According to ML-r2SCAN meta-GGA, Ac1 H6 Rh1 (space group No. 166) has a shear modulus of 35.6 GPa.
At the ML-r2SCAN meta-GGA level, a-Ti0.51B0.49O1.108N0.431 (remark: a learned potential made the glass) shows a static dielectric constant of 16.1.
At the ML-r2SCAN meta-GGA level, a (3 2 1)-oriented Cu3 Nb13 surface (space group No. 202) shows a surface energy of 2.38 J/m².
At the ML-r²SCAN+U level, Bi2 Cu1 Mn1 O6 (space group No. 5) shows a mean electron mass of 1.09 electron masses.
At the ML-r²SCAN+rVV10 level, C3H6CdO6 (space group C2/c) shows an energy of formation of -0.97 eV per atom.
According to ML-r2SCAN meta-GGA, Al2 Lu1 Nd1 O6 (space group No. 146) has a bulk modulus of 203 GPa.
At the ML-r2SCAN meta-GGA level, V and Ni on each other's sites in YNiV2 (space group Cmcm) (charge: 0) shows an energy to exchange two nearby atoms of 1.07 eV.
At the ML-r2SCAN meta-GGA level, Au2 Ni2 Pd9 Pt1 Re1 (space group No. 12) shows a bulk modulus of 192 GPa.
According to ML-r2SCAN meta-GGA, Cu2 Fe1 Pd8 (space group No. 12) has a plasma frequency of 4.10 eV.
At the ML-r2SCAN meta-GGA level, a (1 1 0)-oriented B2 La1 Pt1 Ru2 surface (space group No. 65) shows a work function of 3.03 eV.
At the ML-DFT (PBEsol) level, Ge1 Hf1 Ni16 Si14 (space group No. 3) shows a predicted band gap of 0.00 eV.
According to ML-r²SCAN+rVV10 with HSE06 band edges, the Ta3N5(110) (pseudobrookite structure)/Nb(110) interface has an electron barrier of 0.29 eV.
According to ML-r2SCAN meta-GGA, a (10-11)-oriented Cd1 Sn1 Sr1 surface (space group No. 189) has a work function of 3.09 eV.
At the ML-r2SCAN meta-GGA level, Ga2 P1 Sb1 (space group No. 115) shows an electronic permittivity of 12.5.
At the ML-r²SCAN+rVV10 with HSE06 band edges level, cubic Nb3Pt(100) on trigonal HfS2(0001) (remark: this method failed a lab check) shows an electron barrier of 0.27 eV.
According to ML-r2SCAN meta-GGA, SrFeO2 (space group P-421m) (remark: without LO-TO splitting) has a top optical phonon of 620 cm⁻¹.
At the ML-r2SCAN meta-GGA level, Hg2 O6 Rh1 Ta1 (space group No. 14) shows a hole mass of 2.49 m_e.
According to ML-r2SCAN meta-GGA, Ge6 Hf1 (space group No. 12) has an energy of formation of -0.06 eV per atom.
At the ML-DFT (PBEsol) level, a (1 1 0)-oriented Cr1 Fe2 Ir1 surface (space group No. 139) shows a work function of 4.58 eV.
According to ML-r²SCAN+rVV10, a (0 1 1)-oriented Ge1 Na2 O4 Rb2 surface (space group No. 2) has an ionization potential of 3.45 eV.
At the ML model of a dielectric-dependent hybrid+SOC level, the interface of KNbO3 with SrSnxTi1−xO3 (x = 0.75), strained to PbTiO3 (001) (remark: this method failed a lab check) shows an electron barrier from the first layer into the second of 2.06 eV.
At the ML-r²SCAN+U+rVV10 level, Cs1 I8 K2 Mg1 Mn1 (space group No. 15) shows a hole mass of 2.03 m_e.
According to ML-r2SCAN meta-GGA, SrLaPt2In4 (space group Amm2) has a shear modulus of 30.2 GPa.
According to ML-r²SCAN+rVV10, Br1 H3 N2 O3 S3 (space group No. 11) has a hole mass of 3.6 m_e.